Estimated by a model fitted to DFT

WB(112) deposited on NbB(111) was studied in ML-r2SCAN+rVV10, where its separation work equals 5.1 J m⁻². SrZn$_2$P$_2$(0001) deposited on cubic CdS(111)B was studied in ML-r2SCAN+rVV10, where its separation work equals 1 J m⁻². WB(001) deposited on CaAg(010) was studied in ML-r2SCAN+rVV10, where its separation work equals 2.15 J m⁻². CuAu(001) deposited on hexagonal YSi$_2$(11-20) was studied in ML-r2SCAN+rVV10, where its separation work equals 2.75 J m⁻². P4/mmm FePt(100) on P21/c Co2Al9(001) was studied in ML-r2SCAN+rVV10, where its separation work equals 4.39 J m⁻². Within ML-r2SCAN+rVV10, Pm-3m YbIn(110) on F-43m NbRuSb(110) (remark: this method failed a lab check: work of separation) is found to have a separation work of 2.3 J m⁻². Within ML-r2SCAN+rVV10, I41md NbAs(101) on P63/mmc CaIn2P2(0001) (remark: this method failed a lab check: work of separation) is found to have a separation work of 1.79 J m⁻². RbLaO$_2$(0001) deposited on BaZnOS(110) was studied in ML-r2SCAN+rVV10, where its separation work equals 0.43 J m⁻². AlF$_3$(10-14) deposited on KTaO$_3$(110) was studied in ML-r2SCAN+rVV10, where its separation work equals 1.51 J m⁻². AgScO$_2$(01-12) deposited on BaHI(001) was studied in ML-r2SCAN+rVV10, where its separation work equals 0.3 J m⁻². ScSb(100) deposited on Cu$_2$CdSiTe$_4$(001) was studied in ML-r2SCAN+rVV10 (remark: this method failed a lab check: work of separation), where its separation work equals 1.08 J m⁻². FeSi(110) deposited on Sr$_2$GeSe$_4$(100) was studied in ML-r2SCAN+rVV10, where its separation work equals 0.89 J m⁻².